Estimates for ideal, clean interfaces

With surrogate r²SCAN+rVV10, we obtain for Cmcm YGe3(010) on Pnma SrTa2O6(100) (remark: this method failed a lab check: work of separation) a work of interfacial separation of 1.51 J m⁻². Calculations on Pm-3m Cu3Au(110) on Pnma Co2Si(100) with surrogate r²SCAN+rVV10 yield a work of interfacial separation of 3.94 J m⁻². Calculations on TiSi₂ (021) (Cmcm) grown on rhombohedral InF₃ (101̄1) with surrogate r²SCAN+rVV10 (remark: this method failed a lab check: work of separation) yield a work of interfacial separation of 1.41 J m⁻². Calculations on body-centered tetragonal In (110) grown on orthorhombic HfSi₂ (001) with surrogate r²SCAN+rVV10 yield a work of interfacial separation of 1.45 J m⁻². With surrogate r²SCAN+rVV10, we obtain for hexagonal TaSi₂ (101̄0) grown on 413 MAX phase AlTi₄N₃ (0001) a work of interfacial separation of 4.31 J m⁻². With surrogate r²SCAN+rVV10, we obtain for P3121 IrGe4(10-11) on Pnnm CuSe2(101) a work of interfacial separation of 0.96 J m⁻². Calculations on antiperovskite Ti₃AlN (110) grown on tetragonal FePt (100) with surrogate r²SCAN+rVV10 yield a work of interfacial separation of 5.26 J m⁻². With surrogate r²SCAN+rVV10, we obtain for cubic HoTe (100) grown on orthorhombic In₄Te₃ (010) (remark: this method failed a lab check: work of separation) a work of interfacial separation of 0.52 J m⁻². Calculations on Pm-3m RuAl(100) on Fm-3m YH2(110) with surrogate r²SCAN+rVV10 yield a work of interfacial separation of 3.34 J m⁻². Calculations on I-42m Cu2CdSnTe4(001) on Cmcm InI(001) with surrogate r²SCAN+rVV10 yield a work of interfacial separation of 0.3 J m⁻². With surrogate r²SCAN+rVV10, we obtain for cubic CoSi (110) grown on bcc Li (110) a work of interfacial separation of 2.3 J m⁻². With surrogate r²SCAN+rVV10, we obtain for Fd-3m Bi2Ir2O7(100) on Cmcm ZrSi2(001) a work of interfacial separation of 2.88 J m⁻². With surrogate r²SCAN+rVV10, we obtain for tetragonal Zr₃Si (100) grown on orthorhombic Cs₂S₃ (010) (remark: this method failed a lab check: work of separation) a work of interfacial separation of 1.43 J m⁻². Calculations on P-62m Pt2Ge(10-10) on Fd-3m LaRh2(100) with surrogate r²SCAN+rVV10 yield a work of interfacial separation of 3.38 J m⁻². Calculations on tetragonal Zr₂Si (211) grown on rhombohedral Bi₂Se₃ (0001) with surrogate r²SCAN+rVV10 (remark: this method failed a lab check: work of separation) yield a work of interfacial separation of 1.85 J m⁻². Calculations on hexagonal BeO (101̄0) grown on cubic BaSe (100) with surrogate r²SCAN+rVV10 yield a work of interfacial separation of 0.46 J m⁻².